Surrogate-model predictions for real and hypothetical materials:

Mo(110) on Li2O(111) (antifluorite structure); ML-r2SCAN+rVV10 with HSE06 band edges; n-type Schottky barrier height 4.78 eV
Cd(0001) on MoO3(100) (molybdite structure); ML-r2SCAN+rVV10 with HSE06 band edges; n-type Schottky barrier height 0.44 eV
TiAl(101) on wurtzite-structured BeO(11−20); ML-r2SCAN+rVV10 with HSE06 band edges; n-type Schottky barrier height 4.72 eV
Mg(0001) on rock salt-structured ScN(001); ML-r2SCAN+rVV10 with HSE06 band edges; n-type Schottky barrier height -0.39 eV
Pd(111) on ScPO4(100) (zircon structure); ML-r2SCAN+rVV10 with HSE06 band edges; n-type Schottky barrier height 2.67 eV
In(101) on NaF(110) (rock salt structure); ML-r2SCAN+rVV10 with HSE06 band edges; n-type Schottky barrier height 2.86 eV
Au(001) on β-NaFeO2-structured MgSiN$_{2}$(100); ML-r2SCAN+rVV10 with HSE06 band edges; n-type Schottky barrier height 3.67 eV
W(110) on lithiophosphate-structured Li$_{3}$PO$_{4}$(010); ML-r2SCAN+rVV10 with HSE06 band edges; n-type Schottky barrier height 3.84 eV